Estimated by a model fitted to DFT

## 4H-SiC, mobile interstitial Ca in charge state +2
ML-estimated r2SCAN results
kinetic barrier to long-range diffusion: 2.33 eV

## monoclinic HfO2 (space group P21/c), first-neighbour pair formed by substitutional N on the O site and a single Lu atom replacing Hf
ML-predicted HSE06 results
remark: shallow levels aren't counted
transition level above valence band (+4/+3): 0.73 eV

## wurtzite GaN, In at a Ga site paired with Ta replacing a Ga atom
surrogate HSE06 results
binding energy for E_F pinned at the valence band's top: 0.07 eV

## α-quartz SiO2 (space group P3221), complex of the B-on-Si substitution and the Hf_Si substitutional defect at nearest-neighbour separation
estimated HSE06 results
remark: shallow levels aren't counted
+1/0 level, VBM-referenced: 0.33 eV